Predictions of a model fitted to DFT for possibly hypothetical materials.

With ML-DFT-r2SCAN, we obtain for Cs₃UCuPt₃O₁₀ in P1̄, #2 a highest longitudinal phonon frequency at gamma of 764 cm-1.

With ML-DFT-r2SCAN, we obtain for Li₃BaCuTe₃ in Pmm2, #25 a highest longitudinal phonon frequency at gamma of 353 cm-1.

Calculations on CuZn₂InS₄ in Pc, #7 with ML-DFT-r2SCAN yield a highest longitudinal phonon frequency at gamma of 349 cm-1.

With ML-DFT-r2SCAN, we obtain for Ga₄CuTeO₆ in P1̄, #2 a highest longitudinal phonon frequency at gamma of 726 cm-1.